{"compound": "amorphous Al62Zr21Fe17 oxide", "method": "ML-r²SCAN+rVV10", "remark": "a learned potential made the glass", "average number of nearest neighbors per cation": 5.1}